Compound, Space group, Case, Functional, Heat of solution with respect to the pure elemental solute [eV]
Al, Fm-3m, dilute Co solute, ML-r2SCAN, -0.71